Surrogate-model predictions

When As on O's site next to Cd on Zn's site in wurtzite ZnO is calculated with ML-estimated HSE06, the binding energy (positive if they attract) (Fermi level at the conduction band's bottom) is 0.02 eV.

We ran ML-estimated HSE06 on In on Hf's site next to N on O's site in polar orthorhombic HfO2 (remark: shallow levels aren't counted) and found that its (+3/+2) level measured from the valence band maximum is 1.31 eV.

We ran ML-HSE06 on substitutional Mn on the C site and one Br atom in place of a host Si atom on neighbouring sites in 4H-SiC (P63mc) and found that its binding energy (attraction positive) for Br_Si(+1) + Mn_C(-1) → Br_Si–Mn_C(0) is 2.3 eV.

We ran ML-estimated HSE06 on the 1NN complex of a single F atom replacing O with a single As atom replacing O in monoclinic ZrO2 and found that its binding energy (attraction positive) for As_O(-1) + F_O(0) → As_O–F_O(-1) is 0.39 eV.

We ran ML-predicted r2SCAN on S(i) in charge state +1 in α-quartz SiO2 and found that its long-range migration barrier is 0.68 eV.

When Nb on Ga's site next to interstitial C in monoclinic Ga2O3 is calculated with surrogate HSE06, the charge-neutral pair binding energy is 0.76 eV.

When the In vacancy as a nearest neighbour of an interstitial O atom in bixbyite In2O3 (Ia-3) is calculated with ML-HSE06 (remark: shallow levels aren't counted), the +2/+1 level relative to the VBM is 0.67 eV.

When substitutional Hf on the Al site paired with the C_i defect at nearest-neighbour distance in wurtzite AlN (P63mc) is calculated with ML-HSE06 (remark: shallow levels aren't counted), the +3/+2 charge-state transition energy above the VBM is 0.83 eV.

When Si occupying one S site next to Cu on the Mo sublattice in 2H-MoS2 (P63/mmc) is calculated with estimated HSE06, the binding energy (positive if they attract) (between neutral defects) is 1.61 eV.

When the 1NN complex of a single F interstitial with Co at an interstitial site in silicon is calculated with estimated HSE06 (remark: shallow levels aren't counted), the energy of the +2/0 transition above the valence band top is 0.26 eV.

When the -4 state of Ba_Ga–V_Ga pair in zinc-blende GaP is calculated with ML-predicted r2SCAN, the migration enthalpy is 2.5 eV.

When a tungsten atom occupying a titanium site paired with a lithium atom at an interstitial site in tetragonal SrTiO3 is calculated with ML-HSE06 (remark: shallow levels aren't counted), the +2/+1 level relative to the VBM is 3.21 eV.

When the first-neighbour pair formed by Na substituting for Y and substitutional Zr on the Y site in bixbyite Y2O3 is calculated with estimated HSE06, the fixed-charge binding energy for Na_Y(-1) + Zr_Y(+1) → Na_Y–Zr_Y(0) is 0.47 eV.

We ran ML-r2SCAN on Pd on interstitial sites with charge 0 in zircon, ZrSiO4 and found that its diffusion barrier is 0.12 eV.

We ran ML-predicted r2SCAN on Ta migration by the interstitial mechanism in SiGe (F-43m) (ordered zinc-blende, charge +3) and found that its activation energy for migration is 1.79 eV.

We ran estimated HSE06 on a complex of the V_As defect and the P-on-As substitution at nearest-neighbour separation in zinc-blende GaAs (F-43m) and found that its reaction energy gain for P_As(0) + v_As(-1) → P_As–v_As(-1) is 0.17 eV.

We ran estimated HSE06 on I on the O sublattice and Se occupying one O site on neighbouring sites in θ-Al2O3 and found that its binding energy (attraction positive) for I_O(+1) + Se_O(+2) → I_O–Se_O(+3) is -0.05 eV.

When Be replacing a Ga atom paired with interstitial Cl in alpha-GaN is calculated with ML-HSE06, the binding energy with the Fermi level at the valence band's top is 1.46 eV.

We ran surrogate HSE06 on the Fe_Hf-Y_Zr pair in Hf0.5Zr0.5O2 in hafnia's polar orthorhombic form, with Hf and Zr in alternate (001) planes (remark: shallow levels aren't counted) and found that its ε(-2/-3) above the valence band maximum is 3.48 eV.

When interstitial Ge atoms, q = -2 in MgO (rock-salt) is calculated with ML-r2SCAN, the diffusion barrier is 1.19 eV.

We ran estimated HSE06 on the 1NN complex of the W-on-Ge substitution with the B-on-Ge substitution in germanium (remark: shallow levels aren't counted) and found that its +1/0 charge-state transition energy above the VBM is 0.57 eV.

We ran ML-HSE06 on Al substituting for Ca and interstitial Be side by side in CaF2 (Fm-3m) and found that its pair binding energy at total charge +1 is 1.44 eV.

We ran ML-estimated HSE06 on a complex of Te in place of one O atom and interstitial Ni in rutile TiO2 (remark: shallow levels aren't counted) and found that its E(+4/+2) − E_VBM is 1.34 eV.

We ran surrogate HSE06 on an extra C atom between lattice sites and an interstitial Ni atom on neighbouring sites in cuprite (Cu2O) (remark: shallow levels aren't counted) and found that its ε(0/-1) above the valence band maximum is 1.48 eV.